Estimates only: a machine-learned model predicted what each named method would give, and no value below is a calculation or measurement. Some random noise has been added.

For a single Bi atom replacing Si placed at the CuAl-on-Si(001) interface (remark: an idealized interface), the energy of segregation (dopant at the optimal interface site minus dopant in the semiconductor) expected from ML-predicted r2SCAN is -1.70 eV.
The ML-predicted r2SCAN interface segregation energy (lowest-energy interface site minus semiconductor bulk site) for Er (hcp) on Si(001) with one Ti atom in an interstitial position at the interface (remark: an idealized interface) is -1.5 eV.
Question: For a single Pd interstitial placed at the Y-on-SiGe(001) interface (remark: an idealized interface), what is the dopant segregation energy (best interface site relative to the semiconductor interior, negative if the interface is preferred) in ML-predicted r2SCAN? Answer: -2.4 eV.
The table lists the ML-predicted r2SCAN interfacial segregation energy (energy at the preferred interface site, taking the semiconductor interior as zero) for an interface between Mo3Ge (A15) and Si(111) containing an extra Ti atom between lattice sites (remark: an idealized interface) as -2.1 eV.
For the Te_Si substitutional defect at the boundary between Si(111) and a film of WP2 (remark: an idealized interface), the segregation energy (dopant energy at the best interface site minus that inside the semiconductor) at the ML-predicted r2SCAN level of theory is -1.4 eV.
[ML-predicted r2SCAN] The minimum segregation energy (interface minus semiconductor interior, at the most favourable site) for one Mo atom in an interstitial position at the boundary between SiGe(001) and a film of Ir2Si (remark: an idealized interface) is about -1.7 eV.
The segregation energy per dopant atom that ML-predicted r2SCAN assigns to the Ag interstitial at the interface of Si(001) with an overlayer of Ag3Sn (remark: an idealized interface) is -2.5 eV.
For the segregation energy per atom (most stable interface position minus a position inside the semiconductor) for C at an interstitial site at the junction of amorphous CaO and Si(001) (remark: an idealized interface; a learned potential made the glass), the ML-predicted r2SCAN value is -0.6 eV.
The table lists the ML-predicted r2SCAN segregation energy for one Al atom in an interstitial position at the YGe (CrB type)/SiGe(001) interface (remark: an idealized interface) as about -2.34 eV.
The value we adopt for the ML-predicted r2SCAN dopant segregation energy (best interface site relative to the semiconductor interior, negative if the interface is preferred) of one F atom in an interstitial position at the plane of contact between NiGe and Si(001) (remark: an idealized interface) is about -1.4 eV.
Based on ML-predicted r2SCAN, the segregation energy (negative when the best interface site is more stable than a site inside the semiconductor) for Sb occupying one Si site at the junction of Nb and SiGe(001) (remark: an idealized interface) is estimated at about -1.1 eV.
The ML-predicted r2SCAN number for the segregation energy (negative when the best interface site is more stable than a site inside the semiconductor) of Se on the Si sublattice at the junction of ScPt3 and Si(001) (remark: an idealized interface) is about -1.1 eV.
Q: What is the ML-predicted r2SCAN best-site segregation energy (interface minus semiconductor interior) for the CuGa2/Si(111) interface with substitutional Se on the Si site (remark: an idealized interface)? A: -1.8 eV.
Method: ML-predicted r2SCAN; property: segregation energy (minimum dopant energy over interface sites minus its energy within the semiconductor); structure: the Ta_i defect located at the Si(110)/V3Si (A15) boundary (remark: an idealized interface); value: -2.4 eV.
